Machine-learning estimates (not first-principles results):

When α-cristobalite-structured SiO2(101) with a TiAl(101) overlayer is calculated with ML-r²SCAN+rVV10 with HSE06 band edges, the electron barrier is 3.28 eV.
We ran ML-r²SCAN+rVV10 with HSE06 band edges on Sn-terminated SrSnO3(010) with a Rh(001) overlayer and found that its electron barrier is 1.30 eV.
When ZnWO4(010) with a Cu3Au(111) overlayer is calculated with ML-r²SCAN+rVV10 with HSE06 band edges, the electron barrier is 0.77 eV.
We ran ML-r²SCAN+rVV10 with HSE06 band edges on Ti-terminated CaTiO3(010) with an Ir(111) overlayer and found that its electron barrier is 0.86 eV.
When K-terminated KMgF3(001) with a Ru(0001) overlayer is calculated with ML-r²SCAN+rVV10 with HSE06 band edges, the electron barrier is 5.79 eV.
We ran ML-r²SCAN+rVV10 with HSE06 band edges on W(110) on LaAlO3(11−20) (rhombohedral perovskite structure) and found that its electron barrier is 1.37 eV.
When Hf-terminated SrHfO3(010) with a Cd(0001) overlayer is calculated with ML-r²SCAN+rVV10 with HSE06 band edges, the electron barrier is 2.32 eV.
When CaCO3(10−14) with an Ag(111) overlayer is calculated with ML-r²SCAN+rVV10 with HSE06 band edges, the electron barrier is 3.71 eV.